A fitted model's guesses for possibly hypothetical materials (not simulated directly):

Calculations on the (202̄1) surface of intermetallic YThNi₆Be₄ (#191) with ML-r2SCAN yield a surface energy of 2.0 J/m².